{"compound": "Dy₃Cu₃Bi₄ intermetallic", "space_group": "Pc", "method": "ML-evGW0", "remark": "4f levels left out", "predicted band gap [eV]": 0.4}
{"compound": "AlMgCaPN₄", "space_group": "Pc", "method": "ML-DFT-HSE06", "predicted band gap [eV]": 4.7}
{"compound": "C₈H₁₀Na₂Sb₂Zn", "space_group": "C2/c", "system": "(111̄) surface, from the bulk band edges", "method": "ML-r²SCAN+rVV10", "ionization potential [eV]": 4.5}
{"compound": "60Ta₂O₅·40ZrO₂ glass", "method": "ML-r²SCAN+rVV10", "remark": "a learned potential made the glass", "formation energy [eV/atom]": -3.2}
{"compound": "Re₂Zn₅Be₄ThN₁₂", "space_group": "I4/mcm", "method": "ML-DFT-r2SCAN", "electronic permittivity": 7.4}
{"compound": "tantalum aluminum nickel sulfide (Ta₆Al₂NiS₁₅)", "space_group": "Fmmm", "system": "(111) surface", "method": "ML-r²SCAN+rVV10", "work function [eV]": 5.1}
{"compound": "MoNBr₂", "space_group": "Ama2", "system": "interstitial nitrogen (Nᵢ)", "method": "ML-DFT-HSE06", "remark": "further charges may be stable", "transition level above valence band (+1/0) [eV]": 0.8}
{"compound": "Ru2B3 on ZnO(000-1)", "method": "ML-r²SCAN with HSE06 band edges", "remark": "this method failed a lab check", "electron barrier [eV]": 0.0}